Compound; Method; Remark; Predicted optical band gap (Tauc) [eV]
amorphous In77W18Zr5 oxide; ML-r2SCAN with HSE06's shift; "a learned potential made the glass; this method failed a lab check"; 3.26
amorphous Sn65Nb28W7 oxide; ML-r2SCAN with HSE06's shift; "a learned potential made the glass; this method failed a lab check"; 3.56
a-Ge–Si–Sb–Te (7 at.% Ge, 11 at.% Si, 46 at.% Sb and 36 at.% Te); ML-r2SCAN with HSE06's shift; "a learned potential made the glass; this method failed a lab check"; 0.44
a-In–Si–Se (6 at.% In, 8 at.% Si and 86 at.% Se); ML-r2SCAN with HSE06's shift; "a learned potential made the glass; this method failed a lab check"; 1.43
a-Li0.45Ta0.38Ba0.17Ox; ML-r2SCAN with HSE06's shift; "a learned potential made the glass; this method failed a lab check"; 5.06
a-Ag–P (33 at.% Ag and 67 at.% P); ML-r2SCAN with HSE06's shift; "a learned potential made the glass; this method failed a lab check"; 1.04
a-As–S (5 at.% As and 95 at.% S); ML-r2SCAN with HSE06's shift; "a learned potential made the glass; this method failed a lab check"; 2.50
amorphous Ti56Zn44 oxide; ML-r2SCAN with HSE06's shift; "a learned potential made the glass; this method failed a lab check"; 4.05
amorphous Hf46Sc36Si12Ta6 oxide; ML-r2SCAN with HSE06's shift; "a learned potential made the glass; this method failed a lab check"; 5.36
amorphous Si55Ir23P22 oxide; ML-r2SCAN with HSE06's shift; "a learned potential made the glass; this method failed a lab check"; 4.61
amorphous Hf66W34 oxide; ML-r2SCAN with HSE06's shift; "a learned potential made the glass; this method failed a lab check"; 4.15
a-La-Si-Sc-O-N (cation ratio La:Si:Sc = 64:21:15, N/(N+O) = 0.5); ML-r2SCAN with HSE06's shift; "a learned potential made the glass; this method failed a lab check"; 3.13
amorphous Si51Sr30Zr19 oxynitride with 6% N; ML-r2SCAN with HSE06's shift; "a learned potential made the glass; this method failed a lab check"; 5.12
a-Hf-Al-O-N (cation ratio Hf:Al = 66:34, N/(N+O) = 0.59); ML-r2SCAN with HSE06's shift; "a learned potential made the glass; this method failed a lab check"; 3.34
amorphous Lu47Ge20La20B13 oxide; ML-r2SCAN with HSE06's shift; "a learned potential made the glass; this method failed a lab check"; 5.24
a-Sn0.52B0.41Zn0.07Ox; ML-r2SCAN with HSE06's shift; "a learned potential made the glass; this method failed a lab check"; 3.16